# A fitted model's guesses for materials that may not exist (not calculations)

Within ML-r2SCAN with HSE06's shift, a-Ge$_{0.34}$As$_{0.12}$Te$_{0.54}$ (remark: a learned potential made the glass; this method failed a lab check) is found to have an estimated band gap energy by the Tauc method of 0.50 eV.
amorphous Zn30Ga29Si21Ge20 oxide was studied in ML-r2SCAN with HSE06's shift (remark: a learned potential made the glass; this method failed a lab check), where its estimated band gap energy by the Tauc method equals 3.77 eV.